Properties predicted by machine learning for materials that may not exist (not first-principles results):

ML-r2SCAN run on tetragonal CaTiPt₆ (P4/mmm) finished: energy of formation = -0.81 eV/atom
ML-r2SCAN run on Zn2Ni3CoSb4 (P-4m2) finished: energy of formation = -0.11 eV/atom
ML-r2SCAN+rVV10 run on monoclinic CsRbNa₂SiSe₄ (P2) finished: energy of formation = -1.21 eV/atom
ML-r2SCAN run on orthorhombic Ca₂LaIn₄ (Immm) finished: energy of formation = -0.60 eV/atom
ML-r2SCAN run on Gd4NiGe3O13 (P63) finished: energy of formation = -2.74 eV/atom
ML-r2SCAN run on BaPt2IrZn (P4/mmm) finished: energy of formation = -0.41 eV/atom
ML-r2SCAN run on tetragonal InGa₂Fe₃Pt₁₈ (P4₂/m) finished: energy of formation = -0.36 eV/atom
ML-r2SCAN run on orthorhombic Sc₅HfSn₆ (Immm) finished: energy of formation = -0.58 eV/atom
ML-r2SCAN run on AgCu3Ti2Te8 (C2) finished: energy of formation = -0.36 eV/atom
ML-r2SCAN+U run on orthorhombic CuVF₄ (Immm) finished: energy of formation = -2.48 eV/atom
ML-r2SCAN run on monoclinic BaY₂TiO₆ (Pc) finished: energy of formation = -3.58 eV/atom
ML-HSEsol run on rhombohedral Mg₂₄Sb₂Te₁₃Se₁₃ (R3) finished: energy of formation = -1.10 eV/atom
ML-HSE06 run on trigonal PCe₆N₇ (P31c) finished: energy of formation = -1.47 eV/atom
ML-r2SCAN+rVV10 run on tetragonal Y₇Te₂Se₆ (I4/mcm) finished: energy of formation = -1.97 eV/atom
ML-LAK run on cubic GaNiSn (F-43m) finished: energy of formation = -0.25 eV/atom
ML-r2SCAN+rVV10 run on monoclinic Cs₅ClF₄ (C2/m) finished: energy of formation = -2.80 eV/atom